* HfSn3O8 [P-1], neutral Hf vacancy, Hf-rich: ML-r2SCAN meta-GGA formation energy 16.49 eV
* NbB(111) (CrB type) covered by CuPd(110): ML-r2SCAN+rVV10 (remark: this method failed a lab check) interfacial cleavage energy 3.95 J/m^2
* NaCaMgScTe6 [P-1]: ML-r2SCAN and r2SCAN+rVV10 ε(0) 18.9
* junction between Cd₀.₆₈₇₅Zn₀.₃₁₂₅Se and Zn₀.₄₃₇₅Cd₀.₅Mg₀.₀₆₂₅Se grown on InP(001): ML-HSE06+SOC (remark: this method failed a lab check) valence-band edge of the first layer above that of the second layer 0.08 eV